At the ML-DFT-r2SCAN level, Mg<sub>32</sub>Ga<sub>4</sub>Sb<sub>2</sub>Te<sub>3</sub>S<sub>31</sub> (Fmmm) shows a bulk modulus of 66 GPa. At the ML-DFT-r2SCAN level, Y<sub>6</sub>Co<sub>2</sub>Cu (Immm) shows a ħω_p of 1.48 eV. At the ML-r2SCAN+D3 level, amorphous Ge<sub>0.32</sub>As<sub>0.36</sub>Te<sub>0.27</sub>Se<sub>0.05</sub> (remark: a learned potential made the glass) shows a ΔE<sub>f</sub> of 0.07 eV per atom. At the ML-DFT-r2SCAN level, cadmium aluminum sulfide (Pnma) (temperature: 300) shows a direction-averaged phonon thermal conductivity of the isotopically pure crystal at room temperature from the Boltzmann transport equation with r2SCAN of 4.4 W m-1 K-1. According to ML-HSE06 + spin-orbit coupling, the interface of In<sub>0.75</sub>Al<sub>0.0625</sub>Ga<sub>0.1875</sub>As<sub>0.6875</sub>P<sub>0.3125</sub> with Al<sub>0.4375</sub>In<sub>0.5625</sub>As on a (110) InAs substrate (remark: this method failed a lab check) has a band offset CBM(In<sub>0.5625</sub>Al<sub>0.4375</sub>As) − CBM(In<sub>0.75</sub>Al<sub>0.0625</sub>Ga<sub>0.1875</sub>As<sub>0.6875</sub>P<sub>0.3125</sub>) of 0.31 eV. At the ML-r2SCAN+U level, NiAl2O3(O2) (C2/c) shows a formation enthalpy of -2.37 eV per atom. At the ML-DFT-HSE06 level, ReC<sub>4</sub>Ca<sub>4</sub>Cl (P2<sub>1</sub>/c) shows a predicted bandgap energy of 1.02 eV. According to ML-DFT-r2SCAN, Te in Al at 900 K has a GB segregation free energy of -1.07 eV. According to ML-r2SCAN+rVV10 with HSE06 band edges, the CrB-type NiB (010)/zircon-type CaCrO<sub>4</sub> (100) contact (remark: this method failed a lab check) has an electron injection barrier of 0.32 eV. At the ML-HSE06 + spin-orbit coupling level, In0.25Ga0.75Sb/ZnTe on InAs(001) (remark: this method failed a lab check) shows a band offset VBM(In<sub>0.25</sub>Ga<sub>0.75</sub>Sb) − VBM(ZnTe) of 0.85 eV. According to ML-DFT-r2SCAN, the (310) facet of Pr<sub>3</sub>TiN (Pm-3m) has a vacuum work function of 2.73 eV. At the ML-DFT-r2SCAN level, K2ZnBeP2 (Ibam) shows a predicted bandgap energy of 1.60 eV. According to ML-r2SCAN and HSE06, yttrium ultraphosphate (P1) has a high-frequency dielectric constant of 2.45. At the ML model of the study of adsorption in HSE06 (starting from r2SCAN's structures) level, the (101) facet of Cu<sub>13</sub>P<sub>2</sub> (P-1) shows a ΔE_H* (HSE06) of -0.31 eV. According to ML-r2SCAN+rVV10, SrAmO<sub>4</sub> (Pbcm) has an electron band mass of 3.1 m_0. At the ML-r2SCAN with HSE06 band edges level, N substituting for O in palladium(II) selenate (C2/c) (remark: further charges may be stable) shows an ε(0/1-) − E<sub>v</sub> of 2.41 eV.